## Ti4Sb4Ir3Pd3Rh3 in Pm
ML-DFT (r2SCAN) results
Fermi-level spin polarization: 14 %

## Ba$_2$NiGeO$_6$ in C2/m
ML-r²SCAN+U results
vibrational Helmholtz free energy at 1000 K: -245 meV per atom